Machine-learning estimates for known or invented materials

We ran ML-r2SCAN+rVV10 with HSE06 band edges on a lanthanum borate (101) (Pnma)/germanium (111) (Fd$\bar{3}$m) stack and found that its VBO (film − the substrate) is -3.4 eV. When a Gd-on-Zn substitution in ZnMg$_{3}$O$_{4}$ [No. 123] is calculated with ML-r2SCAN with HSE06 band edges (remark: further charges may be stable; 4f levels left out), the ε(+1/0) − E$_{v}$ is 4.5 eV. When CaRu2Ga2Pd [P4/mmm] is calculated with ML-DFT (r2SCAN), the elastic shear modulus is 58 GPa. We ran ML-r2SCAN+rVV10 on 6H SiC(0001)A on R-3c Fe2O3(0001) (remark: this method failed a lab check) and found that its work of separation per unit area is 3.9 J/m^2. When the Pr$_{4}$NS$_{3}$Cl$_{3}$(10$\bar{1}$0) surface [No. 186] (from the bulk band edges) is calculated with ML-DFT (r2SCAN) (remark: 4f levels left out), the ionization potential is 6.0 eV. We ran ML-r2SCAN+rVV10 on the (10-10) surface of TlCuCdSiS4 [P31] (from the bulk band edges) and found that its ionization potential is 5.1 eV. We ran ML-r2SCAN+rVV10 with HSE06 band edges on monolayer WS2 on TaC(100) (remark: this method failed a lab check) and found that its Schottky barrier Φ$_{n}$ is 0.2 eV. We ran ML-r2SCAN+U+rVV10 on MnTlNa$_{2}$Br$_{6}$ [No. 148] and found that its effective mass of electrons is 1.7 m₀. When the junction between GaSb$_{0.5}$As$_{0.5}$ and AlSb$_{0.625}$As$_{0.375}$ (substrate: InP(001)) is calculated with ML-HSE06 + SOC (remark: this method failed a lab check), the CBO (second layer − the first layer) is 0.4 eV. We ran ML-r2SCAN+rVV10 on the (010) surface of As2S5 [Fdd2] and found that its ionization potential is 6.1 eV. We ran ML-r2SCAN+rVV10 on amorphous Ta$_{2}$O$_{5}$-doped HfO$_{2}$ (23.5 mol% Ta$_{2}$O$_{5}$) (remark: a learned potential made the glass) and found that its mass density ρ$_{m}$ is 8.8 g cm⁻³. When BaRa7Ti8O24 [Pm-3m] is calculated with ML-DFT (r2SCAN), the effective mass of electrons is 0.8 m₀.